ML estimates for known or invented materials

formula  theory  remark  result
cubic GaSb(110)/orthorhombic Zn2SnO4(100) [spinel (110)] heterostructure  ML-r²SCAN+rVV10 with HSE06 band edges  -  valence band lineup (GaSb measured from Zn2SnO4) 2.63 eV
P63/mmc MoSe2(0001) on P-4m2 InGaSb2(001) [zincblende (100)]  ML-r²SCAN+rVV10 with HSE06 band edges  -  valence band lineup (MoSe2 measured from InGaSb2) -1.06 eV
SiC(110) [F-43m]/cubic Ca3BiN(100) heterostructure  ML-r²SCAN+rVV10 with HSE06 band edges  -  valence band lineup (SiC measured from Ca3BiN) -1.67 eV
pyrochlore-type La2Zr2O7(110)/rhombohedral RbHoO2(0001) heterostructure  ML-r²SCAN+rVV10 with HSE06 band edges  4f levels left out  valence band lineup (La2Zr2O7 measured from RbHoO2) -2.50 eV
rhombohedral RbTbS2(10-14)/trigonal MgI2(0001) heterostructure  ML-r²SCAN+rVV10 with HSE06 band edges  4f levels left out  valence band lineup (RbTbS2 measured from MgI2) 1.67 eV
tetragonal Si3Ge(112) [diamond structure (110)]/tetragonal LaCuOSe(102) heterostructure  ML-r²SCAN+rVV10 with HSE06 band edges  -  valence band lineup (Si3Ge measured from LaCuOSe) 0.75 eV
Pbcn AlTaO4(010) on P63/mmc MoTe2(0001), fit 2  ML-r²SCAN+rVV10 with HSE06 band edges  -  valence band lineup (AlTaO4 measured from MoTe2) -2.30 eV
γ-Sr2GeSe4(010)/orthorhombic YBO3(100) heterostructure  ML-r²SCAN+rVV10 with HSE06 band edges  -  valence band lineup (Sr2GeSe4 measured from YBO3) 2.26 eV
orthorhombic RuP2(010)/tetragonal Sr2ZnN2(001) heterostructure  ML-r²SCAN+rVV10 with HSE06 band edges  -  valence band lineup (RuP2 measured from Sr2ZnN2) -0.73 eV
cubic KMgF3(110)/rhombohedral AlF3(01-12) heterostructure  ML-r²SCAN+rVV10 with HSE06 band edges  -  valence band lineup (KMgF3 measured from AlF3) 0.54 eV
trigonal ZrS2(0001)/monoclinic YTaO4(11-1) heterostructure  ML-r²SCAN+rVV10 with HSE06 band edges  -  valence band lineup (ZrS2 measured from YTaO4) 1.23 eV
tetragonal Ga2AsP(100) [zincblende (110)]/orthorhombic NdBO3(011) heterostructure  ML-r²SCAN+rVV10 with HSE06 band edges  4f levels left out  valence band lineup (Ga2AsP measured from NdBO3) 2.71 eV
orthorhombic CsO(011)/cubic MgAl2O4(110) heterostructure, lattice match 2  ML-r²SCAN+rVV10 with HSE06 band edges  -  valence band lineup (CsO measured from MgAl2O4) 4.36 eV
trigonal CaZn2P2(0001)/cubic BaSnO3(100) heterostructure  ML-r²SCAN+rVV10 with HSE06 band edges  -  valence band lineup (CaZn2P2 measured from BaSnO3) 2.50 eV
Pmc21 ScAlN2(110) [wurtzite (10-10)] on Fm-3m SnF3(100)  ML-r²SCAN+rVV10 with HSE06 band edges  -  valence band lineup (ScAlN2 measured from SnF3) 0.87 eV
cubic MgSe2(100)/hexagonal MoSe2(0001) heterostructure, lattice match 2  ML-r²SCAN+rVV10 with HSE06 band edges  -  valence band lineup (MgSe2 measured from MoSe2) -0.53 eV
monoclinic As2Te3(001)/hexagonal WSe2(0001) heterostructure  ML-r²SCAN+rVV10 with HSE06 band edges  -  valence band lineup (As2Te3 measured from WSe2) 0.31 eV
rhombohedral RbNdSe2(10-14)/orthorhombic InS(101) heterostructure  ML-r²SCAN+rVV10 with HSE06 band edges  4f levels left out  valence band lineup (RbNdSe2 measured from InS) -0.28 eV
cubic FeS2(100)/tetragonal CuInSe2(110) heterostructure  ML-r²SCAN+rVV10 with HSE06 band edges  -  valence band lineup (FeS2 measured from CuInSe2) -0.89 eV
rhombohedral BaTiF6(11-20)/trigonal Ge2As2Te5(0001) heterostructure  ML-r²SCAN+rVV10 with HSE06 band edges  -  valence band lineup (BaTiF6 measured from Ge2As2Te5) -5.78 eV
cubic Li2S(110)/cubic BeS(110) heterostructure  ML-r²SCAN+rVV10 with HSE06 band edges  -  valence band lineup (Li2S measured from BeS) -0.16 eV
trigonal SrZn2As2(10-11)/cubic MgAl2O4(110) heterostructure  ML-r²SCAN+rVV10 with HSE06 band edges  -  valence band lineup (SrZn2As2 measured from MgAl2O4) 4.28 eV
F-43m TbNiSb(100) on P-3m1 MgI2(0001)  ML-r²SCAN+rVV10 with HSE06 band edges  4f levels left out  valence band lineup (TbNiSb measured from MgI2) 3.82 eV
rhombohedral BiFeO3(11-20)/6H SiC(0001)A heterostructure, lattice match 2  ML-r²SCAN+rVV10 with HSE06 band edges  -  valence band lineup (BiFeO3 measured from SiC) -0.88 eV